Provenance: each value below was estimated by a machine-learned model emulating the named method, and none was calculated or measured. Some random noise has been added.

System: Ti(0001) on LaScO3(010) with S impurities at 6.1e14 cm⁻² where the two meet (remark: this method failed a lab check: a work of adhesion's change between two substrates); functional: ML-r2SCAN+rVV10; relaxed work of separation: 1.64 J/m^2.
For an overlayer of NiAl(110) on Ti2N(110) with 0.33 ML of F at the buried interface (remark: not checked against measurements), the relaxed film-substrate work of separation at the ML-r2SCAN meta-GGA level of theory is 0.30 J/m^2.
Evaluating the relaxed work of separation (cost per unit area of detaching the film, with the impurity on the more favourable face) for the NiAl(110)/Ta2C(01-11) interface with C at a dose of 1.4e15 cm^-2 (remark: this method has passed no lab check, and failed one on pairs that react) with ML-r2SCAN+rVV10 gives about 2.7 J/m^2.
In ML-r2SCAN meta-GGA, the work of separation (relaxed, with the impurity staying on whichever surface gives the lower energy) associated with Ir(001) in contact with IrO2(110) across an interface containing O impurities at 1.0e15 cm⁻² (remark: not checked against measurements) is 0.7 J/m^2.
The ML-r2SCAN+rVV10 prediction for the relaxed work of separation (cost per unit area of detaching the film, with the impurity on the more favourable face) of the Al(111)/MgF2(110) stack with 10.1 atoms of S per square nanometre between the layers (remark: this method failed a lab check: a work of adhesion's change between two substrates) is 0.4 J/m^2.
